Actually the ML-estimated C_13 of Mn$_{2.68}$Sn$_{1.32}$ is 59 GPa.